SnCu6Mn [Amm2], neutral Sn monovacancy, tin chemical potential at its upper limit by ML-r²SCAN → defect formation enthalpy ΔHf 1.34 eV
AlCu3Ca2 [Cc] by ML-r²SCAN → plasma energy ħω_p 3.75 eV